Properties predicted by machine learning for materials that may not exist:

HfIr5Ga (space group P4/mmm) by ML-r2SCAN => interband ε2 (3 eV) 18.3
Pd7NiIn8Ti16 (space group P4/mmm) by ML-r2SCAN => interband ε2 (3 eV) 13.5
PtCu3Ga2Zn3 (space group P-421m) by ML-r2SCAN => interband ε2 (3 eV) 11.4
Mg4AlGa (space group C2/m) by ML-r2SCAN => interband ε2 (3 eV) 6.64
IrVB (space group P-62m) by ML-r2SCAN => interband ε2 (3 eV) 22.7
PtIr3Ni4Cr6 (space group P63mc) by ML-r2SCAN => interband ε2 (3 eV) 22.9
La4Y3Mg6Sc8S12 (space group C2/m) by ML-r2SCAN => interband ε2 (3 eV) 5.52
PrPdGa (space group Pnma) by ML-r2SCAN => interband ε2 (3 eV) 10.4
Co10Fe7Mg9 (space group Ibam) by ML-r2SCAN => interband ε2 (3 eV) 12.4
AuAg4Y (space group F-43m) by ML-r2SCAN => interband ε2 (3 eV) 8.4
Ag5S2F (space group Cm) by ML-r2SCAN => interband ε2 (3 eV) 6.37
Ni2SrBAs (space group I4mm) by ML-r2SCAN => interband ε2 (3 eV) 7.17
Sn2Mg6N (space group Fm-3m) by ML-r2SCAN => interband ε2 (3 eV) 20.3
TaBe3Te2Pd3 (space group R-3m) by ML-r2SCAN => interband ε2 (3 eV) 12.4
YZnMg (space group P-6m2) by ML-r2SCAN => interband ε2 (3 eV) 9.6
Zn12NbMn3Hf2 (space group P6422) by ML-r2SCAN => interband ε2 (3 eV) 14.6
TiNbZr (space group Imma) by ML-r2SCAN => interband ε2 (3 eV) 17.0
Bi17In5Al6CaBa6 (space group Pm) by ML-r2SCAN+rVV10 => interband ε2 (3 eV) 17.8
AgCu2Ba2 (space group C2/c) by ML-r2SCAN => interband ε2 (3 eV) 6.97
Sc10Ge7N (space group P-31m) by ML-r2SCAN => interband ε2 (3 eV) 13.0
Al2Hf2In (space group I4/mmm) by ML-r2SCAN => interband ε2 (3 eV) 18.3
InCa12Si5 (space group Immm) by ML-r2SCAN => interband ε2 (3 eV) 9.0
CMgLiZn (space group F-43m) by ML-r2SCAN => interband ε2 (3 eV) 8.9
Sr3Sn3Ge3Pd5Au3 (space group Cmcm) by ML-r2SCAN => interband ε2 (3 eV) 8.4
Ca2ZnGa (space group P21/m) by ML-r2SCAN => interband ε2 (3 eV) 5.29
Pt4SnSc12Sm (space group I41/amd) by ML-r2SCAN => interband ε2 (3 eV) 9.9
AlRb5Ti4 (space group P1) by ML-r2SCAN => interband ε2 (3 eV) 5.69
SnAgHo (space group P63mc) by ML-r2SCAN => interband ε2 (3 eV) 13.6
Sr2MgZn2 (space group C2/c) by ML-r2SCAN => interband ε2 (3 eV) 3.75
In3PtMg4 (space group P4/mmm) by ML-r2SCAN => interband ε2 (3 eV) 7.62
Y5HfSi3 (space group P63/mcm) by ML-r2SCAN => interband ε2 (3 eV) 13.2
Pd3Al5NbMn24 (space group P2/m) by ML-r2SCAN => interband ε2 (3 eV) 14.9